Estimated by a model fitted to DFT

## I4/mmm In(001) on C2/m TiO(20-1)
ML-estimated r2SCAN+rVV10 results
W_sep: 1.52 J/m^2

## TaP(001) (I41md)/Re(10-10) (P63/mmc)
ML-estimated r2SCAN+rVV10 results
W_sep: 5.59 J/m^2

## BaH2(001) (Pnma)/AcOBr(001) (P4/nmm)
ML-estimated r2SCAN+rVV10 results
W_sep: 0.24 J/m^2

## Ba2ZnN2(001) (I4/mmm)/LaCuO2(01-12) (R-3m)
ML-estimated r2SCAN+rVV10 results
W_sep: 0.73 J/m^2

## Be(0001) on Mo-ended SrMoO3(001) (cubic perovskite structure)
ML-estimated r2SCAN+rVV10 results
remark: this method has passed no lab check, and failed one on pairs that react
W_sep: 1.91 J/m^2

## Pnma Co2Si(001) on Imm2 Cu2GeTe3(121)
ML-estimated r2SCAN+rVV10 results
W_sep: 2.36 J/m^2

## Y3TaO7(010) (C2221)/Li3N(10-10) (P6/mmm)
ML-estimated r2SCAN+rVV10 results
W_sep: 1.9 J/m^2

## V(111) (Im-3m)/Sc2C(0001) (P-3m1)
ML-estimated r2SCAN+rVV10 results
W_sep: 2.8 J/m^2

## YGe3(001) (Cmcm)/Ta(111) (Im-3m)
ML-estimated r2SCAN+rVV10 results
W_sep: 3.51 J/m^2

## Ta2Se(001) (P4/nmm)/La2Sn2O7(100) (Fd-3m)
ML-estimated r2SCAN+rVV10 results
remark: this method failed a lab check: work of separation
W_sep: 0.46 J/m^2

## Fm-3m ZrN(100) on P63/mmc Re(10-10)
ML-estimated r2SCAN+rVV10 results
W_sep: 3.21 J/m^2

## P4/mmm MnIr(110) on Immm Ti3B4(001)
ML-estimated r2SCAN+rVV10 results
W_sep: 4.02 J/m^2

## CaTi2O4(021) (Cmcm)/MgGeO3(110) (C2/c)
ML-estimated r2SCAN+rVV10 results
remark: this method failed a lab check: work of separation
W_sep: 1.95 J/m^2

## BiOI(001) (P4/nmm)/MgIn2S4(100) (Fd-3m)
ML-estimated r2SCAN+rVV10 results
W_sep: 0.17 J/m^2

## Fm-3m ScB12(100) on I4/mcm Cr5B3(001)
ML-estimated r2SCAN+rVV10 results
W_sep: 6.18 J/m^2

## TiSi2(001) (Fddd)/MgB9N(0001) (R-3m)
ML-estimated r2SCAN+rVV10 results
remark: this method failed a lab check: work of separation
W_sep: 2.98 J/m^2

## TaN(10-11) (P-6m2)/GdTaO4(001) (P2/c)
ML-estimated r2SCAN+rVV10 results
remark: this method failed a lab check: work of separation
W_sep: 2.57 J/m^2

## Pm-3m ZrRh3(110) on P4/nmm LaCuOS(102)
ML-estimated r2SCAN+rVV10 results
remark: this method failed a lab check: work of separation
W_sep: 2.04 J/m^2

## TiN(100) (Fm-3m)/C(0001) (P63/mmc)
ML-estimated r2SCAN+rVV10 results
W_sep: 0.57 J/m^2

## Pb(001) on Sn-ended SrSnO3(010) (orthorhombic perovskite structure)
ML-estimated r2SCAN+rVV10 results
remark: this method failed a lab check: a work of adhesion's change between two substrates
W_sep: 0.91 J/m^2

## Sc5Ge3(10-10) (P63/mcm)/Gd2BiO2(103) (I4/mmm)
ML-estimated r2SCAN+rVV10 results
W_sep: 2.37 J/m^2

## ZrTe(11-20) (P-6m2)/Ni3B(001) (Pnma)
ML-estimated r2SCAN+rVV10 results
W_sep: 2.81 J/m^2

## Y4C5(010) (Pbam)/MgV2O6(001) (C2/m)
ML-estimated r2SCAN+rVV10 results
remark: this method failed a lab check: work of separation
W_sep: 2.65 J/m^2

## LuPd(100) (Pm-3m)/TiGa3(001) (I4/mmm)
ML-estimated r2SCAN+rVV10 results
W_sep: 2.95 J/m^2

## VH2(111) (Fm-3m)/Cr2O3(0001) (R-3c)
ML-estimated r2SCAN+rVV10 results
remark: this method failed a lab check: work of separation
W_sep: 1.89 J/m^2

## Fm-3m Ni(111) on Cmcm ZrGe2(010)
ML-estimated r2SCAN+rVV10 results
W_sep: 3.73 J/m^2

## YIr2(111) (Fd-3m)/TiRu(100) (Pm-3m)
ML-estimated r2SCAN+rVV10 results
W_sep: 4.17 J/m^2

## ScSi(001) (Cmcm)/AgCu2PS4(010) (Pmn21)
ML-estimated r2SCAN+rVV10 results
remark: this method failed a lab check: work of separation
W_sep: 1.34 J/m^2

## Ag(100) (Fm-3m)/ZrGe(001) (Pnma)
ML-estimated r2SCAN+rVV10 results
W_sep: 1.82 J/m^2

## P63/m Sr3GaN3(0001) on Pca21 CoAsS(010)
ML-estimated r2SCAN+rVV10 results
W_sep: 0.79 J/m^2

## I41/amd Sn(101) on P63/mmc Pt2Si3(0001)
ML-estimated r2SCAN+rVV10 results
W_sep: 1.98 J/m^2

## PdCoO2(01-15) (R-3m)/K(100) (Im-3m)
ML-estimated r2SCAN+rVV10 results
W_sep: 1.69 J/m^2